At the ML-r²SCAN+rVV10 with HSE06 band edges level, Fm-3m KCl(100) on Pnma Sb2Se3(100) shows a valence offset (film less substrate) of -1.97 eV.
According to an ML model of the study of adsorption in HSE06 (starting from r²SCAN+rVV10's structures), the (011) surface of SrB2S2Se2 (Cccm) has an adsorption energy of O by HSE06 of 1.33 eV.